compound & space group & method & resistivity ρ at 300 K [μΩ cm] \\
\hline
AgAuCuMg & F$\bar{4}$3m, No. 216 & ML-r²SCAN & 4.23 \\
CaCoSi & P4/nmm, No. 129 & ML-r²SCAN & 18.6 \\
IrPt6Zn & C2/m & ML-r²SCAN & 39.0 \\
Pd$_{4}$Sb$_{4}$Zr$_{3}$ & Pm, No. 6 & ML-r²SCAN & 78 \\
V3HfB5 & Cmcm & ML-r²SCAN & 15.1 \\
Mg$_{2}$Pt$_{2}$SmTb & Amm2, No. 38 & ML-PBEsol + SOC & 49 \\
CaNi$_{4}$Zn & F$\bar{4}$3m, No. 216 & ML-r²SCAN & 17.7 \\
AgNbS$_{4}$Si & Pmma, No. 51 & ML-PBEsol + SOC & 79 \\
AlDyNi & Pnma, No. 62 & ML-r²SCAN & 40.1 \\
NbO$_{4}$Ti$_{4}$ & I4/m, No. 87 & ML-r²SCAN & 57 \\
Al$_{2}$Au & Fm$\bar{3}$m, No. 225 & ML-r²SCAN & 5.7 \\
Mn3CaB5 & P-62m & ML-r²SCAN & 41.9 \\